Wherever a method is named below, the value is a machine-learned estimate of what it would give, not a calculation or measurement. Some random noise has been added.

Based on estimated HSE06, the total neutral-cluster binding energy for a single Mg2B2V defect in germanium is estimated at 1.64 eV.
The estimated HSE06 functional places the binding energy (drop in energy from two distant neutral defects to one neutral pair) for Ge containing a single Au atom replacing Ge and an extra Na atom between lattice sites as nearest neighbours at 1.17 eV.
When the Au(001)/IrO2(100) (rutile structure) stack with a sheet density of 1.1e15 F atoms per cm² between the layers (remark: this method has passed no lab check, and failed one on pairs that react) is treated with estimated r2SCAN+rVV10, the work of separation (relaxed, with the impurity staying on whichever surface gives the lower energy) is about 2.6 J/m2.
The short answer is that the estimated HSE06 pairing energy (isolated neutral defects minus neutral pair, positive if bound) for an interstitial Pt atom in the first coordination shell of Pt substituting for Si in SiGe, ordered as zinc blende (the real alloy is random) is about 1.5 eV.
With the estimated r2SCAN functional, the dopant segregation energy for a single Na interstitial where amorphous Al2Ti2O7 meets Si(001) (remark: an idealized interface; a learned potential made the glass) works out to -3.3 eV.
